Estimates for ideal, clean interfaces

1. IrSi(101) on Ga(001): ML-r²SCAN+rVV10 separation work 2.1 J m-2
2. F-43m SiC(111)B on Immm Na2PtO2(011): ML-r²SCAN+rVV10 separation work 1.7 J m-2
3. MgSiN2(010) on InS(010): ML-r²SCAN+rVV10 separation work 1.1 J m-2
4. I4/mmm Hf3Te2(001) on Pnma Pt2Ge3(100): ML-r²SCAN+rVV10 separation work 0.9 J m-2
5. Zr2Ni(110) on PtIn2(110): ML-r²SCAN+rVV10 separation work 2.9 J m-2
6. I4/mcm RbN3(112) on Pbca PdSe2(001): ML-r²SCAN+rVV10 separation work 0.3 J m-2
7. Fd-3m YIr2(111) on R-3c GaF3(01-12): ML-r²SCAN+rVV10 (remark: this method failed a lab check: work of separation) separation work 2.4 J m-2
8. Ir(001) on Ta-ended Ta2N(0001) (ε-Fe2N structure): ML-r²SCAN+rVV10 (remark: this method has passed no lab check, and failed one on pairs that react) ideal work of separation (W_sep) 7.6 J m-2
9. body-centered cubic W(110) on tetragonal YSi2(101): ML-r²SCAN+rVV10 separation work 3.7 J m-2
10. Pt2Si(112) on Ta4AlC3(0001): ML-r²SCAN+rVV10 separation work 4.4 J m-2
11. YB12(110) on NbRuSb(110): ML-r²SCAN+rVV10 (remark: this method failed a lab check: work of separation) separation work 3.3 J m-2
12. InBi(001) on HfC(100): ML-r²SCAN+rVV10 separation work 0.7 J m-2
13. Ta3S2(010) on Ta2C(0001): ML-r²SCAN+rVV10 separation work 2.1 J m-2
14. cubic GaN(110) on PbSe(100): ML-r²SCAN+rVV10 separation work 0.7 J m-2
15. TaB(111) on LaS(100): ML-r²SCAN+rVV10 separation work 1.8 J m-2
16. Fm-3m Rh2P(110) on Fm-3m Ca(111): ML-r²SCAN+rVV10 separation work 2.9 J m-2
17. UO2F2(0001) on Ar(111): ML-r²SCAN+rVV10 separation work 0.1 J m-2
18. I4/mmm Pa(110) on P3221 SiO2(10-10): ML-r²SCAN+rVV10 (remark: this method failed a lab check: work of separation) separation work 3.6 J m-2
19. MoP(10-10) on Ru5Si3(010): ML-r²SCAN+rVV10 separation work 3.4 J m-2
20. Au(111) on top of WSi2(001) (molybdenum disilicide type): ML-r²SCAN+rVV10 (remark: this method has passed no lab check, and failed one on pairs that react) ideal work of separation (W_sep) 2.6 J m-2
21. Zn(10-10) on ZrTe(10-11): ML-r²SCAN+rVV10 separation work 1.9 J m-2
22. PrB6(111) on SrTl(111): ML-r²SCAN+rVV10 separation work 1.5 J m-2
23. Fm-3m Au(111) on Pm-3n Nb3Te(111): ML-r²SCAN+rVV10 separation work 3.3 J m-2
24. Na(110) on MgB7(010): ML-r²SCAN+rVV10 (remark: this method failed a lab check: work of separation) separation work 1.3 J m-2
25. KZnF3(110) on KPrS2(10-14): ML-r²SCAN+rVV10 separation work 0.6 J m-2
26. Gd2BiO2(001) on Mo2N(001): ML-r²SCAN+rVV10 separation work 2.7 J m-2
27. K2Te(111) on ZrCl2(0001): ML-r²SCAN+rVV10 separation work 0.1 J m-2
28. PtIn2(110) on BPO4(100): ML-r²SCAN+rVV10 (remark: this method failed a lab check: work of separation) separation work 0.4 J m-2
29. MoSi2(101) on ZrCoBi(110): ML-r²SCAN+rVV10 (remark: this method failed a lab check: work of separation) separation work 2.8 J m-2
30. Ga(010) on MgWO4(010) (wolframite structure): ML-r²SCAN+rVV10 (remark: this method failed a lab check: a work of adhesion's change between two substrates) ideal work of separation (W_sep) 0.3 J m-2
31. IrGe(001) on Ti3B4(001): ML-r²SCAN+rVV10 separation work 3.9 J m-2
32. CuInS2(101) on KAuO2(011): ML-r²SCAN+rVV10 separation work 0.5 J m-2